Estimates from a network trained on simulations (not calculations)

[ML-r²SCAN+rVV10] AgBOF2 (P21/c): maximum phonon frequency = 1357 cm-1
[ML-DFT-r2SCAN] S4ScTa7 (P-3m1, trigonal): maximum phonon frequency = 383 cm-1
[ML-DFT-r2SCAN] CCa9Ge13 (P3, trigonal): maximum phonon frequency = 638 cm-1
[ML-r²SCAN+U] La2O6VZr (P2_1/c, monoclinic): maximum phonon frequency = 651 cm-1
[ML-DFT-r2SCAN] Sr3Ge2O7 (P21/c): maximum phonon frequency = 860 cm-1
[ML-DFT-r2SCAN] In2NiO4 (P4_122, tetragonal): maximum phonon frequency = 626 cm-1
[ML-r²SCAN+rVV10] Nd2Te3 (Fddd): maximum phonon frequency = 166 cm-1
[ML-DFT-r2SCAN] Er2GaInS6 (P2_1/m, monoclinic): maximum phonon frequency = 407 cm-1
[ML-r²SCAN+U] MgMn3Fe3GeO11 (Cmc21): maximum phonon frequency = 758 cm-1
[ML-r²SCAN+rVV10] Li5Te2Br (Imm2): maximum phonon frequency = 417 cm-1
[ML-r²SCAN+rVV10] BBe2F2H4O3Sb (R3, rhombohedral): maximum phonon frequency = 2982 cm-1
[ML-r²SCAN+U] V5Zn2Ag3F28 (I41/a): maximum phonon frequency = 746 cm-1
[ML-r²SCAN+U] CoO2Rb (P4/nmm, tetragonal): maximum phonon frequency = 766 cm-1
[ML-DFT-r2SCAN] Y4In5S13 (Pbam): maximum phonon frequency = 349 cm-1
[ML-r²SCAN+rVV10] BeGa2Te4 (I-4, tetragonal): maximum phonon frequency = 447 cm-1
[ML-r²SCAN+rVV10] CuH4O2Sb6Si6 (P2_1/m, monoclinic): maximum phonon frequency = 2145 cm-1
[ML-DFT-r2SCAN] Ba2Ca2OP2 (I4/mmm, tetragonal): maximum phonon frequency = 427 cm-1
[ML-DFT-r2SCAN] CaGeS9Si2Sr2 (C2/m, monoclinic): maximum phonon frequency = 599 cm-1
[ML-r²SCAN+rVV10] Cs4I3Br (P321): maximum phonon frequency = 127 cm-1
[ML-r²SCAN+rVV10] BaGe2Sr (P-62m, hexagonal): maximum phonon frequency = 202 cm-1
[ML-DFT-r2SCAN] CF3La4N2Y2 (Immm, orthorhombic): maximum phonon frequency = 510 cm-1
[ML-r²SCAN+rVV10] Be2Mg3TeS4 (Pnnm): maximum phonon frequency = 632 cm-1
[ML-DFT-r2SCAN] CuGe2S4 (P2/m, monoclinic): maximum phonon frequency = 412 cm-1
[ML-DFT-r2SCAN] BrMg2N (Pnma, orthorhombic): maximum phonon frequency = 699 cm-1